Predictions of a model fitted to DFT (not simulated directly)

HfTi2Mg3 [P-3m1] by ML-r²SCAN → reflectance at 650 nm 59.3 %
MnSe6Au2 [P-1] by ML-r²SCAN → ρ_0 × λ 114 ×10⁻¹⁶ Ω m²
CsBaAs [F-43m] by ML-r²SCAN → Fröhlich electron-phonon coupling parameter for holes 2.74
FeTiF7 [Fm-3m] by ML-r2SCAN+U+rVV10 → spontaneous magnetization 0.000 T